compound  symmetry  case  method  ionisation energy [eV]
Mg3O2Se  I4/mmm  (110) surface, from the bulk band edges  ML-r2SCAN  4.64